crystal & method & remark & metal gate effective work function [eV] \\
\hline
crystalline NbTaN2 electrode on a-HfO2 & ML-r2SCAN meta-GGA & a learned potential made the glass; this method failed a lab check & 4.5 \\
largely disordered Al3Ni electrode on a-Al2O3, with 2 O/nm² at the interface & ML-r2SCAN meta-GGA & a learned potential made the glass; this method failed a lab check & 3.5 \\
crystalline Nb3TiC4 on amorphous HfO2 & ML-r2SCAN meta-GGA & a learned potential made the glass; this method failed a lab check & 4.2 \\
crystalline Ta3NbC4 electrode on a-Al2O3 & ML-r2SCAN meta-GGA & a learned potential made the glass; this method failed a lab check & 3.9 \\
Ca3Sn electrode on a-ZrO2 & ML-r2SCAN meta-GGA & a learned potential made the glass; this method failed a lab check & 3.5 \\
largely disordered CaW electrode on a-Al2O3, with 7 O/nm² at the interface & ML-r2SCAN meta-GGA & a learned potential made the glass; this method failed a lab check & 3.1 \\
Mo3Mn electrode on a-ZrO2 & ML-r2SCAN meta-GGA & a learned potential made the glass; this method failed a lab check & 4.0 \\
largely disordered AuHf electrode on a-ZrO2 & ML-r2SCAN meta-GGA & a learned potential made the glass; this method failed a lab check & 3.6 \\
Ag3Ta electrode on a-Al2O3 & ML-r2SCAN meta-GGA & a learned potential made the glass; this method failed a lab check & 4.0 \\
largely disordered Ta3Sr electrode on a-HfSiO4, with 7 O/nm² at the interface & ML-r2SCAN meta-GGA & a learned potential made the glass; this method failed a lab check & 3.6 \\
Ca3Hf electrode on a-HfO2, with 2 O/nm² at the interface & ML-r2SCAN meta-GGA & a learned potential made the glass; this method failed a lab check & 3.3 \\
Co3Mg electrode on a-ZrO2 & ML-r2SCAN meta-GGA & a learned potential made the glass; this method failed a lab check & 3.7 \\